In0.625Ga0.375As0.9375P0.0625/Al0.125Ga0.875Sb on InP(001) | ML-HSE06+SOC (remark: this method failed a lab check) | valence band offset (In0.625Ga0.375As0.9375P0.0625 relative to Al0.125Ga0.875Sb) -0.79 eV
GaLaO3 (space group R-3c), gallium antisite on the lanthanum site (GaLa) | ML-r2SCAN with HSE06 band edges (remark: further charges may be stable) | (+/0) thermodynamic transition level above the valence band edge 0.84 eV